{"compound": "Ca8Hf7ThSc16O48", "space_group": "Pm", "method": "ML-r2SCAN", "conduction-band density-of-states effective mass [m_e]": 3.7}
{"compound": "Mg3InAgClO4", "space_group": "Pmn21", "method": "ML-r2SCAN + spin-orbit coupling", "r2SCAN band gap with spin-orbit coupling [eV]": 0.50}